Surrogate-model predictions

We ran estimated HSE06 on the V_Hf-Na_i complex in polar orthorhombic HfO2 (remark: shallow levels aren't counted) and found that its ε(0/-1) referenced to the valence band edge is 1.46 eV.